Estimates for ideal, clean interfaces

Task: estimate the ML-predicted r2SCAN+rVV10 result for W2C(010)/MnIr(112).
Answer: work per unit area to separate the interface into two free surfaces 4.49 J m-2

Q: What does ML-predicted r2SCAN+rVV10 give for Hf(10-11)/TaB2(10-11)?
A: The work per unit area to separate the interface into two free surfaces is 4.34 J m-2.

Task: estimate the ML-predicted r2SCAN+rVV10 result for VIr3(111)/RuTe2(111) (remark: this method failed a lab check: work of separation).
Answer: work per unit area to separate the interface into two free surfaces 2.46 J m-2

Q: What does ML-predicted r2SCAN+rVV10 give for P63/mmc Tc(0001) on R-3m NaYS2(0001) (remark: this method failed a lab check: work of separation)?
A: The work per unit area to separate the interface into two free surfaces is 0.46 J m-2.

Task: estimate the ML-predicted r2SCAN+rVV10 result for Ta2B(211)/BaZrN2(001) (remark: this method failed a lab check: work of separation).
Answer: work per unit area to separate the interface into two free surfaces 1.6 J m-2

Q: What does ML-predicted r2SCAN+rVV10 give for tetragonal MoO2(001)/TaGe2(10-10)?
A: The work per unit area to separate the interface into two free surfaces is 2.41 J m-2.

Q: What does ML-predicted r2SCAN+rVV10 give for Fe(100)/Ba3In2O6(001) (remark: this method failed a lab check: work of separation)?
A: The work per unit area to separate the interface into two free surfaces is 0.84 J m-2.

Task: estimate the ML-predicted r2SCAN+rVV10 result for Sb2S3(100)/CdP2(100).
Answer: work per unit area to separate the interface into two free surfaces 0.35 J m-2

Task: estimate the ML-predicted r2SCAN+rVV10 result for cubic La(100)/SrTiN2(001) (remark: this method failed a lab check: work of separation).
Answer: work per unit area to separate the interface into two free surfaces 1.47 J m-2

Q: What does ML-predicted r2SCAN+rVV10 give for MgPd(110)/Ti2AlN(0001)?
A: The work per unit area to separate the interface into two free surfaces is 3.67 J m-2.

Task: estimate the ML-predicted r2SCAN+rVV10 result for BaTe(100)/Rb2O(110).
Answer: work per unit area to separate the interface into two free surfaces 0.59 J m-2

Task: estimate the ML-predicted r2SCAN+rVV10 result for SrMg2As2(10-11)/KNdTe2(10-11).
Answer: work per unit area to separate the interface into two free surfaces 0.54 J m-2

Task: estimate the ML-predicted r2SCAN+rVV10 result for AuZn(110)/CaO(100) (remark: this method failed a lab check: work of separation).
Answer: work per unit area to separate the interface into two free surfaces 0.9 J m-2

Task: estimate the ML-predicted r2SCAN+rVV10 result for Co2Si(001)/Al(100).
Answer: work per unit area to separate the interface into two free surfaces 3.5 J m-2

Q: What does ML-predicted r2SCAN+rVV10 give for TmTl(111)/IrGe(001)?
A: The work per unit area to separate the interface into two free surfaces is 2.93 J m-2.

Q: What does ML-predicted r2SCAN+rVV10 give for TmTl(111)/Sn(101)?
A: The work per unit area to separate the interface into two free surfaces is 1.93 J m-2.

Q: What does ML-predicted r2SCAN+rVV10 give for AuSn(10-11)/V3B4(001)?
A: The work per unit area to separate the interface into two free surfaces is 3.05 J m-2.

Task: estimate the ML-predicted r2SCAN+rVV10 result for ThN(110)/PbS(110) (remark: this method failed a lab check: work of separation).
Answer: work per unit area to separate the interface into two free surfaces 1.71 J m-2

Task: estimate the ML-predicted r2SCAN+rVV10 result for FeNi3(110)/HfSi2(021).
Answer: work per unit area to separate the interface into two free surfaces 4.33 J m-2

Task: estimate the ML-predicted r2SCAN+rVV10 result for Nb4N5(100)/SnSe(100) (Pnma) (remark: this method failed a lab check: work of separation).
Answer: work per unit area to separate the interface into two free surfaces 0.89 J m-2

Q: What does ML-predicted r2SCAN+rVV10 give for BeS(110)/K2PtCl6(110)?
A: The work per unit area to separate the interface into two free surfaces is 0.37 J m-2.

Q: What does ML-predicted r2SCAN+rVV10 give for Pm-3m HfIr3(111) on I4/mmm NbPd3(001)?
A: The work per unit area to separate the interface into two free surfaces is 5.48 J m-2.

Q: What does ML-predicted r2SCAN+rVV10 give for LaBi(100)/CdZnTe2(100) [zincblende (110)] (remark: this method failed a lab check: work of separation)?
A: The work per unit area to separate the interface into two free surfaces is 0.53 J m-2.

Q: What does ML-predicted r2SCAN+rVV10 give for NbAu2(10-10)/TiB2(0001)?
A: The work per unit area to separate the interface into two free surfaces is 6.12 J m-2.

Q: What does ML-predicted r2SCAN+rVV10 give for CoAl(110) on SrMoO4(001) (scheelite structure) (remark: this method failed a lab check: a work of adhesion's change between two substrates)?
A: The reversible work per unit area to separate the interface into two free surfaces is 0.76 J m-2.

Q: What does ML-predicted r2SCAN+rVV10 give for Nb5Si3(100)/Nb2Se3(10-1)?
A: The work per unit area to separate the interface into two free surfaces is 1.89 J m-2.

Q: What does ML-predicted r2SCAN+rVV10 give for FeB(210)/Zr3Te(100)?
A: The work per unit area to separate the interface into two free surfaces is 2.85 J m-2.

Task: estimate the ML-predicted r2SCAN+rVV10 result for NiB(110)/PbF4(001) (remark: this method failed a lab check: work of separation).
Answer: work per unit area to separate the interface into two free surfaces 2.43 J m-2

Task: estimate the ML-predicted r2SCAN+rVV10 result for MoP(10-11)/TiB(101).
Answer: work per unit area to separate the interface into two free surfaces 4.16 J m-2

Task: estimate the ML-predicted r2SCAN+rVV10 result for Mo5Si3(100)/Ta2C(10-10).
Answer: work per unit area to separate the interface into two free surfaces 5.57 J m-2

Q: What does ML-predicted r2SCAN+rVV10 give for Co3O4(100)/InP(100)?
A: The work per unit area to separate the interface into two free surfaces is 2.39 J m-2.

Task: estimate the ML-predicted r2SCAN+rVV10 result for MnPt(110)/Ac2O3(0001) (remark: this method failed a lab check: work of separation).
Answer: work per unit area to separate the interface into two free surfaces 1.61 J m-2